# Surrogate-model predictions for possibly hypothetical materials

1. orthorhombic AlScCa₃Sb₄ (space group Pbam), V_{Sc} defect: ML-DD-RSH-CAM (remark: further charges may be stable) trap level E_t − E_v (+/0) 0.08 eV
2. cubic AcNaCs₂F₆ (space group Fm3̄m): ML-HSE06 with spin-orbit coupling where it matters, averaged at 300 K, over all directions average hole effective mass (HSE06) 5.2 m₀
3. hexagonal Nb₃NaS₆ (0001) surface (space group P6̄2m): ML-DFT (PBEsol) E_vac − E_F 3.06 eV
4. TaIr contact on BP(110): ML-r2SCAN meta-GGA interfacial energy σ 1.75 J m-2
5. RaZnP2O7 (space group P-1), neutral O vacancy, O-rich: ML-r2SCAN meta-GGA defect formation enthalpy ΔH_f 4.42 eV
6. amorphous Sb38Ge6Se48Te8: ML-r²SCAN+rVV10 (remark: a learned potential made the glass) ΔE_f -0.14 eV per atom
7. La2Au3GaGe4 (space group P-4m2), La migration by the vacancy mechanism, path: the easiest: ML-r²SCAN on a learned potential's paths migration energy 2.92 eV
8. 1L GeSe contacted by CoSi₂(111): ML-r²SCAN+rVV10 with HSE06 band edges (remark: this method failed a lab check) electron injection barrier 1.16 eV
9. orthorhombic VAgRb₂Se₂S₂ (space group Cmm2): ML-r2SCAN meta-GGA mean κ_lat at 300 K with no phonon–isotope scattering (r2SCAN phonon BTE) 0.41 W/mK
10. 1L WSSe (Se side down) contacted by Sn(101): ML-r²SCAN+rVV10 unrelaxed interfacial cleavage energy 0.36 J m-2
11. orthorhombic Cu₃ScHf₃Te₁₀ (space group Cmm2): ML-r2SCAN meta-GGA (remark: without LO-TO splitting) highest-frequency Γ mode without LO–TO splitting 217 cm-1
12. tetragonal La₂TeO₆ (112) surface (space group I4₁/acd): ML-r2SCAN meta-GGA surface energy γ 0.97 J m-2
13. In0.6875Al0.3125P/AlAs0.375Sb0.625 on InP(001): ML-HSE06 + spin-orbit coupling (remark: this method failed a lab check) conduction band discontinuity ΔE_c (positive if higher in the second layer) 0.22 eV
14. Ti2W2PtC3 (space group P63/mmc), (0001) surface: ML-r2SCAN meta-GGA E_vac − E_F 4.70 eV
15. tetragonal Hg₄Zn₆Te₅Se₅ (space group I4̄2d): ML-r²SCAN+rVV10 electron effective mass 0.072 m₀
16. Os(0001)/LiNbO₃(112̄0) interface: ML-r²SCAN+rVV10 with HSE06 band edges electron injection barrier 1.36 eV